Estimated by a model fitted to DFT

MoP2 (010) (Cmc21)/Nb2Se (100) (C2/m) was studied in surrogate r2SCAN+rVV10, where its work of separation equals 1.5 J/m².

the interface between Ru (0001) and orthorhombic perovskite-type NaTaO3 (120) was studied in surrogate r2SCAN+rVV10 (remark: this method failed a lab check: a work of adhesion's change between two substrates), where its work of separation equals 1.16 J/m².

YRh2 (100) (Fd-3m)/TaN (10-11) (P-62m) was studied in surrogate r2SCAN+rVV10, where its work of separation equals 3.33 J/m².

ThTe (110) (Pm-3m)/FePt (001) (P4/mmm) was studied in surrogate r2SCAN+rVV10, where its work of separation equals 3.36 J/m².

Within surrogate r2SCAN+rVV10, Ti5Si3 (0001) (P63/mcm)/Hf2N2S (0001) (P-3m1) (remark: this method failed a lab check: work of separation) is found to have a work of separation of 2.29 J/m².

Within surrogate r2SCAN+rVV10, the interface between CuAu (101) and Zr-terminated orthorhombic perovskite-type CaZrO3 (010) (remark: this method failed a lab check: a work of adhesion's change between two substrates) is found to have a work of separation of 1.18 J/m².

P-1 CaGe2O5(010) on I4/mmm Sr2TiO4(001) was studied in surrogate r2SCAN+rVV10, where its work of separation equals 0.62 J/m².

Within surrogate r2SCAN+rVV10, Cu3Sn (100) (Pmmn)/Au (111) (Fm-3m) is found to have a work of separation of 2.04 J/m².

Pnma PtGe(001) on C2/m Lu2Si2O7(110) was studied in surrogate r2SCAN+rVV10 (remark: this method failed a lab check: work of separation), where its work of separation equals 0.79 J/m².

Bi (01-12) (R-3m)/GeO2 (10-11) (P3121) was studied in surrogate r2SCAN+rVV10 (remark: this method failed a lab check: work of separation), where its work of separation equals 0.89 J/m².

Pm-3m ScPt3(100) on R-3 BiI3(0001) was studied in surrogate r2SCAN+rVV10 (remark: this method failed a lab check: work of separation), where its work of separation equals 0.9 J/m².

MgMoN2 (0001) (P63/mmc)/RbO (011) (Immm) was studied in surrogate r2SCAN+rVV10, where its work of separation equals 0.75 J/m².